Surrogate-model predictions

CdTe, (Si_Te + Mn_i) complex; estimated HSE06; pairing energy (positive = bound) for neutral defects: 2 eV
4H-SiC in P63mc, N on Si's site next to interstitial F; ML-HSE06 (remark: shallow levels aren't counted); (2+/0) transition level above the valence band: 0.55 eV
β-Si3N4 in P63/m, B on Si's site next to Zr on Si's site; surrogate HSE06; pairing energy (positive = bound) for neutral defects: 0.45 eV
Si2N2O in Cmc21, (C_N + S_N) complex; estimated HSE06 (remark: shallow levels aren't counted); (0/2-) transition level above the valence band: 5.62 eV
rutile GeO2 in P42/mnm, interstitial Co next to interstitial H; ML-HSE06; pairing energy (positive = bound) for neutral defects: 0.28 eV
InGaZnO4 in P2/m, Y on Zn's site next to Zr on Ga's site, an ordered alloy; ML-estimated HSE06; pairing energy (positive = bound) for Y_Zn^1+ + Zr_Ga^1+ -> (Y_Zn–Zr_Ga)^2+: -0.15 eV
cubic Sc2O3 in Ia-3, C on O's site next to Ti on Sc's site; ML-HSE06 (remark: shallow levels aren't counted); (7+/5+) transition level below the conduction band: 3.78 eV
molybdenite (MoS2) in P63/mmc, (Ge_Mo + Sb_Mo) complex; estimated HSE06; pairing energy (positive = bound) for p-type limit, E_F = E_v: 0.04 eV
GaAs, (Al_Ga + Be_Ga) complex; ML-HSE06; pairing energy (positive = bound) for Al_Ga^0 + Be_Ga^1- -> (Al_Ga–Be_Ga)^1-: -0.02 eV
polar orthorhombic HfO2 in Pca21, (Be_Hf + In_Hf) complex; ML-HSE06; pairing energy (positive = bound) for Be_Hf^1+ + In_Hf^0 -> (Be_Hf–In_Hf)^1+: 1.12 eV
monoclinic ZrO2 in P21/c, (F_O + Na_Zr) complex; estimated HSE06; pairing energy (positive = bound) for F_O^1+ + Na_Zr^1+ -> (F_O–Na_Zr)^2+: 0.33 eV
ZnSe in F-43m, Ta migration by the interstitial mechanism, zinc-blende, charge 0; ML-estimated r2SCAN; migration barrier: 1.14 eV